Surrogate-model predictions

surrogate r2SCAN+rVV10 predicts that cubic RbHgF3(100)/tetragonal SnF4(001) has an ideal work of separation (W_sep) of 0.23 J m⁻².
surrogate r2SCAN+rVV10 gives I-42d CdSnP2(110) on P-4m2 Si3Ge(210) [diamond structure (310)] an ideal work of separation (W_sep) of 1.97 J m⁻².
surrogate r2SCAN+rVV10 gives Ibam SiS2(100) on Pnma LaFeO3(110) an ideal work of separation (W_sep) of 0.78 J m⁻².
surrogate r2SCAN+rVV10 predicts that CsCl-type TmTl(110)/cubic CsPbBr3(110) (remark: this method failed a lab check: work of separation) has an ideal work of separation (W_sep) of 1.04 J m⁻².
surrogate r2SCAN+rVV10 predicts that fergusonite GdNbO4(010)/tetragonal Bi2O2Te(101) has an ideal work of separation (W_sep) of 0.38 J m⁻².
surrogate r2SCAN+rVV10 predicts that tetragonal Ta2B(211)/tetragonal Ta2Ni(110) has an ideal work of separation (W_sep) of 5.41 J m⁻².
surrogate r2SCAN+rVV10 gives cubic ScPt(111)/fluorite-type PtIn2(111) an ideal work of separation (W_sep) of 2.58 J m⁻².
surrogate r2SCAN+rVV10 predicts that orthorhombic LaRh(001)/tetragonal PdHg(111) has an ideal work of separation (W_sep) of 2.46 J m⁻².
surrogate r2SCAN+rVV10 gives Fm-3m NaF(100) on I-42m Cu2CdSiTe4(001) an ideal work of separation (W_sep) of 0.31 J m⁻².
surrogate r2SCAN+rVV10 predicts that P6422 TaSi2(10-11) on R3m InSe(0001) (remark: this method failed a lab check: work of separation) has an ideal work of separation (W_sep) of 0.54 J m⁻².
surrogate r2SCAN+rVV10 gives D022 NbGa3(101)/monoclinic Nb6C5(110) an ideal work of separation (W_sep) of 3.22 J m⁻².
surrogate r2SCAN+rVV10 gives TiAl(101) on MoSi-ended Mo3Si(001) (A15 structure) (remark: this method has passed no lab check, and failed one on pairs that react) a separation work of 3.8 J m⁻².